BaO(100) contacted by TiAl(001) | ML-r²SCAN+rVV10 with HSE06 band edges (remark: this method failed a lab check) | electron barrier: 0.02 eV
P63/mmc AlTi4N3(0001) on Cmce BaSiN2(010) | ML-r²SCAN+rVV10 with HSE06 band edges (remark: this method failed a lab check) | electron barrier: 3.83 eV
AlSb(110) contacted by Cr(110) | ML-r²SCAN+rVV10 with HSE06 band edges (remark: this method failed a lab check) | electron barrier: 0.74 eV
P4/mmm TaRu(101) on Pbam Pb3O4(110) | ML-r²SCAN+rVV10 with HSE06 band edges (remark: this method failed a lab check) | electron barrier: 0.22 eV
cubic C(100) contacted by MnAl(201) | ML-r²SCAN+rVV10 with HSE06 band edges (remark: this method failed a lab check) | electron barrier: 4.25 eV
Sc₂S₃(001) contacted by Au(111) | ML-r²SCAN+rVV10 with HSE06 band edges (remark: this method failed a lab check) | electron barrier: 0.49 eV
hexagonal CdS(10-10) contacted by Fe₃Al(110) | ML-r²SCAN+rVV10 with HSE06 band edges (remark: this method failed a lab check) | electron barrier: 0.17 eV
P4/mmm CoPt(001) on Pm-3m ScF3(100), fit 2 | ML-r²SCAN+rVV10 with HSE06 band edges (remark: this method failed a lab check) | electron barrier: 2.18 eV